Values estimated by a neural network for known or invented materials (not calculations):

* Hf1 Ta1 V4 (space group F-43m): ML-r²SCAN absorption of a small sphere in water (700 to 1350 nm) 3.67 μm²/μm³